## Ba0.5Pb0.5SnO3/SrSnO3 on PbHfO3(001)
an ML model of a dielectric-dependent hybrid + SOC results
remark: this method failed a lab check
electron barrier from the first layer into the second: 0.44 eV

## junction between β-Al2O3 and β-Al1.25In0.5Ga0.25O3 on a (−201) β-Ga2O3 substrate
an ML model of a dielectric-dependent hybrid + SOC results
remark: this method failed a lab check
electron barrier from the first layer into the second: -1.08 eV

## β-Al0.5In0.5GaO3/β-Al0.5In0.25Ga1.25O3 on β-Al0.5In0.25Ga1.25O3(001)
an ML model of a dielectric-dependent hybrid + SOC results
remark: this method failed a lab check
electron barrier from the first layer into the second: 0.21 eV

## junction between β-(InxGa1−x)2O3 (x = 0.25) and β-Al0.25In0.5Ga1.25O3 on a (010) β-Al0.25Ga1.75O3 substrate
an ML model of a dielectric-dependent hybrid + SOC results
remark: this method failed a lab check
electron barrier from the first layer into the second: 0.20 eV

## junction between KNbO3 and AgTaxNb1−xO3 (x = 0.25) on a (001) PbTiO3 substrate
an ML model of a dielectric-dependent hybrid + SOC results
remark: this method failed a lab check
electron barrier from the first layer into the second: 0.15 eV

## junction between PbSnO3 and KTaxSb1−xO3 (x = 0.5) on a (001) LaScO3 substrate
an ML model of a dielectric-dependent hybrid + SOC results
remark: this method failed a lab check
electron barrier from the first layer into the second: 0.72 eV

## junction between β-Al0.5In0.25Ga1.25O3 and β-(AlxGa1−x)2O3 (x = 0.375) on a (−201) β-Al1.5In0.25Ga0.25O3 substrate
an ML model of a dielectric-dependent hybrid + SOC results
remark: this method failed a lab check
electron barrier from the first layer into the second: 0.36 eV

## Sr0.5Pb0.5TiO3/LaSc0.75In0.25O3 on LaAl0.75In0.25O3(001)
an ML model of a dielectric-dependent hybrid + SOC results
remark: this method failed a lab check
electron barrier from the first layer into the second: 2.92 eV

## junction between KNbO3 and KNbxSb1−xO3 (x = 0.25) on a (001) PrScO3 substrate
an ML model of a dielectric-dependent hybrid + SOC results
remark: this method failed a lab check
electron barrier from the first layer into the second: -0.44 eV

## junction between β-AlxIn1−xGaO3 (x = 0.75) and β-Al0.75In0.5Ga0.75O3 on a (010) β-Al0.25Ga1.75O3 substrate
an ML model of a dielectric-dependent hybrid + SOC results
remark: this method failed a lab check
electron barrier from the first layer into the second: -0.59 eV

## junction between SrxPb1−xZrO3 (x = 0.5) and BiLuO3 on a (001) BaSnO3 substrate
an ML model of a dielectric-dependent hybrid + SOC results
remark: this method failed a lab check
electron barrier from the first layer into the second: -0.64 eV

## junction between β-(AlxGa1−x)2O3 (x = 0.75) and β-AlGaO3 on a (−201) β-Ga2O3 substrate
an ML model of a dielectric-dependent hybrid + SOC results
remark: this method failed a lab check
electron barrier from the first layer into the second: -0.38 eV